A fitted model's guesses for possibly hypothetical materials

non-crystalline Se$_{63}$In$_{37}$ / ML-r2SCAN+rVV10 (remark: a learned potential made the glass) / Young's modulus 33 GPa
amorphous Al40Si34Sc26 oxide / an ML model of a learned potential / density 2.9 g/cm³
AcIr$_{3}$Au$_{2}$ (#191) / ML-r2SCAN meta-GGA / resistivity at 300 K 35 μΩ cm
BeZnSi2P4 (I-4), Li on Zn's site / ML-HSE06 hybrid DFT (remark: further charges may be stable) / transition level above valence band (0/-1) 0.1 eV
CuSc$_{2}$InS$_{4}$ (#63) / ML-HSE06 hybrid DFT / predicted band gap 1.0 eV
Y$_{4}$MgSc$_{4}$C$_{2}$Se$_{6}$ (#69) / ML-r2SCAN meta-GGA / plasma frequency 3.0 eV
V$_{5}$Fe$_{6}$Zn (#71) / ML-r2SCAN meta-GGA / plasma frequency 3.2 eV
non-crystalline Se$_{77}$Al$_{18}$S$_{5}$ / ML-r2SCAN meta-GGA (remark: a learned potential made the glass) / static dielectric constant 9
Ba$_{5}$Mg$_{3}$Mn$_{8}$Ni$_{2}$Au$_{6}$ (#216) / ML-r2SCAN meta-GGA / plasma frequency 1.9 eV
Mg$_{2}$GeSiAs$_{4}$(001) surface (#121), from the bulk band edges / ML-r2SCAN meta-GGA / ionization potential 4.8 eV
non-crystalline Se$_{63}$Ge$_{20}$Mg$_{17}$ / ML-r2SCAN+rVV10 (remark: a learned potential made the glass) / density 4.1 g/cm³
HgAl$_{2}$Se$_{2}$ (#166) / ML-HSE06 hybrid DFT / predicted band gap 1.7 eV